Estimated by a model fitted to DFT

Crystal; Symmetry; Case; Functional; Result
4H-SiC; -; Ge in place of one Si atom next to a Sn_Si substitution; ML-HSE06; neutral-state association energy -0.08 eV
quartz-type GeO2; -; nearest-neighbour pair of Al on the Ge sublattice and a single Sr atom replacing Ge; surrogate HSE06; binding energy (positive if they attract) (Fermi level at the host's own trapped hole's level) 1.01 eV
β-Ga2O3; -; F interstitial with interstitial Ga as its nearest neighbour; ML-predicted HSE06; energy released by the reaction F_i(-1) + Ga_i(+1) → F_i–Ga_i(0) 0.88 eV
bixbyite In2O3; Ia-3; Be on In's site next to Ti on In's site; ML-HSE06; neutral complex dissociation energy 1.94 eV
rhombohedral LaAlO3; -; Be_i-Li_i complex; ML-estimated HSE06; binding energy (positive if they attract) (Be_i(+2) + Li_i(+1) → Be_i–Li_i(+3)) -0.12 eV
diamond cubic silicon; -; complex of a substitutional nitrogen impurity and an interstitial vanadium atom; ML-predicted HSE06; complex binding energy (positive if bound) for neutral defects 2.32 eV
polar orthorhombic HfO2; -; nearest-neighbor pair of Sn on the Hf site and Fe replacing a Hf atom; ML-predicted HSE06; stabilization energy of the pair in Fe_Hf(-1) + Sn_Hf(0) → Fe_Hf–Sn_Hf(-1) 0.06 eV
bixbyite Sc2O3; -; first-neighbour pair formed by the Si-on-Sc substitution and Sb occupying one Sc site; ML-estimated HSE06; complex binding energy with E_F at the conduction band's bottom 0.41 eV
θ-Al2O3; -; F on O's site next to Sn on Al's site; ML-HSE06; binding energy of the 0 complex 1.76 eV
2H-MoS2; P63/mmc; F_S-Zr_Mo complex; surrogate HSE06; binding energy at E_F = the conduction band's bottom 0.6 eV
InGaZnO4; P2/m; Ag on In's site next to Hf on In's site, an ordered alloy; ML-HSE06; reaction energy gain for Ag_In(0) + Hf_In(+1) → Ag_In–Hf_In(+1) 0.21 eV
wurtzite AlN; -; nearest-neighbour configuration of an extra Co atom between lattice sites and As at a site normally held by Al; ML-predicted HSE06; stabilization energy of the pair in As_Al(-2) + Co_i(0) → As_Al–Co_i(-2) 1.74 eV